According to ML-hybrid DFT (HSE06), N4NaSi3 (Aea2) has a predicted least direct gap of 4.67 eV.

According to ML-hybrid DFT (HSE06), AgF6IrRb (Pmn21) has a predicted least direct gap of 1.98 eV.